Estimates, from a fitted model

# ML-estimated optical dielectric constant; ML-estimated volume per atom [Å³]
BaCu2GeTe4 (space group P31) is 10.0 29.7
ZrPCl (space group R-3m) is 7.2 23.0
CdFe2Se4 is 9.0 23.4
BaCu2Sn0.9Ge0.1S4 is 6.2 23.0
GeBiSbO6 is 4.67 12.75
Sn0.5Ge0.5O2 is 3.91 10.64
NaCaYbF6 is 2.02 13.11
PdBr is 7.5 22.7
Al0.1In0.9N is 6.4 14.88
NaFeAg2F6 is 2.56 13.35
CaFe3CuF13 is 2.37 12.98
Li2GeP2 is 7.3 18.45
Bi2Ge2S4Se is 13.5 24.0
Ge0.89H0.11Te is 28.3 27.2
Sr2ZnSO6 is 3.17 12.35
Bi(LaO2)3 is 4.56 17.41
SrNiSe2 is 9.5 22.6
Cs9Tb2Cl15 is 2.53 37.9
CoBr3 is 5.2 26.4
Mg0.15Nb1.85Pb1.83O6.39 is 5.7 14.03
iron(III) iodide is 6.0 35.6
Sn3Sb4Se12 is 13.8 27.0
Cs2SiS3 is 3.42 32.9
TbMn0.94Zn0.06PO is 8.2 16.11